Surrogate-model predictions

| Compound | Method | Remark | Result |
|---|---|---|---|
| La(001) on a TiSi-terminated Mn5Si3-type Ti5Si3(10−11) substrate | ML-r2SCAN+rVV10 | this method has passed no lab check, and failed one on pairs that react | separation work 2.6 J/m2 |
| NbIr(100) (P4/mmm) on SnF4(001) (I4/mmm) | ML-r2SCAN+rVV10 | this method failed a lab check: work of separation | ideal work of separation (W_sep) 3 J/m2 |
| YSe(100) (Fm-3m) on MgSb2O6(100) (P4_2/mnm) | ML-r2SCAN+rVV10 | this method failed a lab check: work of separation | ideal work of separation (W_sep) 2.9 J/m2 |
| LaRh2(111) (Fd-3m) on Co2Si(001) (Pnma) | ML-r2SCAN+rVV10 | - | ideal work of separation (W_sep) 3.1 J/m2 |
| P-4m2 InGaP2(112) [zincblende (110)] on Fddd Ag2SO4(011) | ML-r2SCAN+rVV10 | - | ideal work of separation (W_sep) 1.3 J/m2 |
| Al3Sc(111) on Co-ended CoSi(111) (FeSi structure) | ML-r2SCAN+rVV10 | this method has passed no lab check, and failed one on pairs that react | separation work 3 J/m2 |
| PtSn(10-10) (P6_3/mmc) on BeO(10-10) (P6_3mc) | ML-r2SCAN+rVV10 | this method failed a lab check: work of separation | ideal work of separation (W_sep) 0.5 J/m2 |
| AgInTe2(001) (I-42d) on CaSe(100) (Fm-3m) | ML-r2SCAN+rVV10 | - | ideal work of separation (W_sep) 0.3 J/m2 |
| ErMg(110) (Pm-3m) on Ti2AlN(0001) (P6_3/mmc) | ML-r2SCAN+rVV10 | - | ideal work of separation (W_sep) 3.2 J/m2 |
| SrNbO3(101) (Pnma) on CaSnO3(010) (Pnma) | ML-r2SCAN+rVV10 | this method failed a lab check: work of separation | ideal work of separation (W_sep) 3.1 J/m2 |
| Pt2B(0001) (P6_3/mmc) on Ca2SnO4(010) (Pbam) | ML-r2SCAN+rVV10 | this method failed a lab check: work of separation | ideal work of separation (W_sep) 1.5 J/m2 |
| BaWO4(101) (I4_1/a) on Sr2SnS4(100) (Ama2) | ML-r2SCAN+rVV10 | - | ideal work of separation (W_sep) 0.5 J/m2 |
| Mo5Si3(110) (I4/mcm) on LaMg(110) (Pm-3m) | ML-r2SCAN+rVV10 | - | ideal work of separation (W_sep) 2.7 J/m2 |
| P-6m2 WC(10-10) on Pnma Sb2Se3(101) | ML-r2SCAN+rVV10 | this method failed a lab check: work of separation | ideal work of separation (W_sep) 0.7 J/m2 |
| NbO(100) (Pm-3m) on BaMoO3(100) (Pm-3m) | ML-r2SCAN+rVV10 | - | ideal work of separation (W_sep) 4.7 J/m2 |
| YAg(100) (Pm-3m) on HoTl(100) (Pm-3m) | ML-r2SCAN+rVV10 | - | ideal work of separation (W_sep) 2.8 J/m2 |
| NbAs(101) (I4_1md) on CaTi2O4(010) (Cmcm) | ML-r2SCAN+rVV10 | - | ideal work of separation (W_sep) 2 J/m2 |
| AlGaN2(100) (Pmc2_1) [wurtzite (11-20)] on RbF(100) (Fm-3m) | ML-r2SCAN+rVV10 | - | ideal work of separation (W_sep) 0.6 J/m2 |
| HoHg(111) (Pm-3m) on Ti2InN(0001) (P6_3/mmc) | ML-r2SCAN+rVV10 | - | ideal work of separation (W_sep) 3.1 J/m2 |
| Sr2In2O5(100) (Ima2) on KSnAs(10-10) (P6_3mc) | ML-r2SCAN+rVV10 | - | ideal work of separation (W_sep) 1.2 J/m2 |
| Zr2Se(010) (Pnnm) on Zn(0001) (P6_3/mmc) | ML-r2SCAN+rVV10 | - | ideal work of separation (W_sep) 2.1 J/m2 |
| Pt(111) (Fm-3m) on RuAl(110) (Pm-3m) | ML-r2SCAN+rVV10 | - | ideal work of separation (W_sep) 4.9 J/m2 |
| ThRh3(110) (Pm-3m) on B(11-20) (R-3m) | ML-r2SCAN+rVV10 | this method failed a lab check: work of separation | ideal work of separation (W_sep) 4 J/m2 |
| Hf5Ge3(10-10) (P6_3/mcm) on KHoS2(10-14) (R-3m) | ML-r2SCAN+rVV10 | this method failed a lab check: work of separation | ideal work of separation (W_sep) 1.7 J/m2 |
| MgAu(110) (Pm-3m) on YPt2(110) (Fd-3m) | ML-r2SCAN+rVV10 | - | ideal work of separation (W_sep) 2.3 J/m2 |
| I41md NbP(101) on P-3m1 MgBr2(0001) | ML-r2SCAN+rVV10 | this method failed a lab check: work of separation | ideal work of separation (W_sep) 0.2 J/m2 |
| PaAs2(001) (P4/nmm) on Ag(110) (Fm-3m) | ML-r2SCAN+rVV10 | - | ideal work of separation (W_sep) 1.5 J/m2 |
| Au(001) on Y2Si2O7(110) (thortveitite structure) | ML-r2SCAN+rVV10 | this method failed a lab check: a work of adhesion's change between two substrates | separation work 0.7 J/m2 |
| Fd-3m LiZn(100) on C2/m CuAl(11-2) | ML-r2SCAN+rVV10 | - | ideal work of separation (W_sep) 2.1 J/m2 |
| YGe(111) (Cmcm) on Bi(01-12) (R-3m) | ML-r2SCAN+rVV10 | - | ideal work of separation (W_sep) 1.1 J/m2 |
| MoC(10-11) (P-6m2) on Sn(110) (I4_1/amd) | ML-r2SCAN+rVV10 | - | ideal work of separation (W_sep) 2.4 J/m2 |
| Ti2Se(100) (Pnnm) on Cu(110) (Fm-3m) | ML-r2SCAN+rVV10 | - | ideal work of separation (W_sep) 2.9 J/m2 |